# Neural-network predictions for real and hypothetical materials

Task: estimate the ML-r2SCAN+rVV10 with HSE06 band edges result for orthorhombic Na2PtO2 (011) with a tetragonal BaSrTi2O6 (110) [perovskite (100)] overlayer.
Answer: valence band step from Na2PtO2 to BaSrTi2O6 -1.67 eV

Q: What does ML-HSE06 with spin–orbit coupling give for the GaAs1−xPx (x = 0.4375)/In0.375Al0.25Ga0.375As interface, pseudomorphic on GaAs(001) (remark: this method failed a lab check)?
A: The valence band step from In0.375Al0.25Ga0.375As to GaAs0.5625P0.4375 is -0.14 eV.

Task: estimate the ML-r2SCAN+U+rVV10 result for orthorhombic Br2 Cl2 Cr1 Rb2 (space group Cmce, orthorhombic).
Answer: conduction-band effective mass 2.54 m0

Q: What does ML-r2SCAN give for the (112) surface plane of tetragonal Cu2 Na1 Sb1 Te4 (space group I-42m, tetragonal)?
A: The r²SCAN ΔE_ads(Cl) is -0.40 eV.

Q: What does ML-r2SCAN give for tetragonal Sr2 Y2 Zn1 (space group I4/mmm, tetragonal)?
A: The compression modulus is 25.8 GPa.

Task: estimate the ML-r2SCAN+rVV10 result for the Ag (001)–YB2 (10−11) (aluminium diboride structure) interface (remark: this method failed a lab check).
Answer: W_sep 2.09 J/m^2

Q: What does ML-r2SCAN give for amorphous Ir56La34H10 (remark: a learned potential made the glass)?
A: The formation energy per atom is -0.61 eV per atom.

Q: What does ML-r2SCAN give for the (101) surface plane of tetragonal Ag1 Ga1 S4 Zn2 (space group I-42m, tetragonal) (from the bulk band edges)?
A: The valence band maximum below the vacuum level is 6.05 eV.

Task: estimate the ML-r2SCAN result for rhombohedral ordered Ba2ScAl0.5In0.5Se5 (space group R3m, rhombohedral).
Answer: formation enthalpy -1.88 eV per atom

Q: What does ML-r2SCAN+rVV10 give for amorphous Ti0.73Hf0.27O1.02N0.65 (remark: a learned potential made the glass)?
A: The modulus of elasticity in tension is 158 GPa.

Q: What does ML-r2SCAN give for amorphous Fe75B16Nb6Ge3 (remark: a learned potential made the glass)?
A: The formation energy per atom is 0.05 eV per atom.

Task: estimate the ML-r2SCAN result for tetragonal Bi2 O4 Sr1 (space group I-42d, tetragonal).
Answer: ε_inf 4.74

Q: What does ML-r2SCAN give for tetragonal Ge3 Mn1 Rh4 Si1 Ta3 (space group P4/mmm, tetragonal)?
A: The modulus of elasticity in shear is 83 GPa.

Task: estimate the ML-r2SCAN result for the (001) surface plane of tetragonal Bi2 Cd1 O4 (space group I4/mmm, tetragonal).
Answer: valence band maximum below the vacuum level 4.50 eV

Task: estimate the ML-evGW0 result for Li2Ca2SiTe (space group P21/c).
Answer: predicted electronic band gap 1.27 eV

Task: estimate the ML-r2SCAN with HSE06's shift result for amorphous B2O3-SiO2-CaO (35.8 mol% SiO2 and 14.9 mol% CaO, balance B2O3) (remark: a learned potential made the glass; this method failed a lab check).
Answer: predicted E_Tauc 7.40 eV